Rough figures, taken from calculations and perturbed at random

1. θ-Al2O3, interstitially diffusing P in the +5 charge state: approximate r2SCAN (remark: r2SCAN's barrier changed by +0.41 eV from the smaller supercell to the larger, so it may not be converged in the cell's size; In r2SCAN a form with the displaced host atom further from the guest, or the host further rearranged, lies up to 0.6 eV below the lowest compact form) energy barrier for diffusion (excluding formation) (along [0 1 0]) 3.46 eV
2. monoclinic HfO2, Lu substituting for Hf paired with Ti on the Hf site: approximate HSE06 E_B (neutral) -0.26 eV